Machine-learning estimates, not calculations

* anatase TiO2 (space group I41/amd), vanadium interstitial neighboring a W atom occupying a Ti lattice site: ML-estimated HSE association energy (positive = bound) for W_Ti^•• + vanadium_i^• -> (W_Ti–vanadium_i)^••• 0.03 eV
* 4H-SiC (space group P63mc), Pt on C's site next to vanadium (V, which isn't a vacancy) on Si's site: estimated HSE association energy (positive = bound) for Pt_C^• + vanadium_Si^× -> (Pt_C–vanadium_Si)^• 1.71 eV
* GaAs (gallium arsenide), N_i–B_Ga: ML-predicted HSE association energy (positive = bound) for B_Ga^× + N_i^• -> (B_Ga–N_i)^• 0.62 eV
* C (space group Fd-3m), Hf on C's site next to a vacancy of C: ML-estimated HSE association energy (positive = bound) for neutral defects 8.13 eV
* GaN (gallium nitride), Co_i–Zr_Ga: surrogate HSE (remark: shallow levels aren't counted) (+1/0) thermodynamic transition level above the valence band edge 3.09 eV
* baddeleyite-type HfO2, N_i–Fe_i: ML-HSE (remark: shallow levels aren't counted) (+6/+5) thermodynamic transition level above the valence band edge 0.37 eV
* sapphire (Al2O3), Zr_Al–W_Al: ML-estimated HSE association energy (positive = bound) for neutral defects 1.27 eV
* CdTe (cadmium telluride), V_Cd–S_Te: ML-estimated HSE association energy (positive = bound) for neutral defects 0.21 eV
* monoclinic ZrO2 (space group P21/c), Hf_Zr–Fe_Zr: ML-estimated HSE (remark: shallow levels aren't counted) (+1/0) thermodynamic transition level above the valence band edge 0.9 eV
* GaSb (gallium antimonide), C_i–Ga_Sb: ML-HSE association energy (positive = bound) for Ga_Sb^× + C_i^× -> (Ga_Sb–C_i)^× 1.77 eV
* beta-Si3N4 (space group P63/m), Li_i–Ba_Si: ML-HSE association energy (positive = bound) for neutral defects 4.86 eV
* MgO (magnesium oxide), Te_O–B_Mg: ML-predicted HSE association energy (positive = bound) for B_Mg′ + Te_O^× -> (B_Mg–Te_O)′ 2.15 eV
* AlN (aluminum nitride), N_i–Li_Al: ML-estimated HSE (remark: shallow levels aren't counted) (+2/+1) thermodynamic transition level above the valence band edge 0.89 eV
* sinoite (Si2N2O), Ni_i–Sn_Si: estimated HSE (remark: shallow levels aren't counted) (+1/0) thermodynamic transition level above the valence band edge 2.23 eV
* Si, migration of the Sr_Si–V_Si pair, 2+ charge state: ML-estimated r²SCAN migration barrier 2.28 eV
* ZrSiO4 (space group I41/amd), N on O's site next to Ni on Si's site: surrogate HSE association energy (positive = bound) for neutral defects 1.56 eV